HfS3 (P21/m), Cl on S's site; ML-HSE06 (remark: further charges may be stable); transition level above valence band (+1/0) 1.9 eV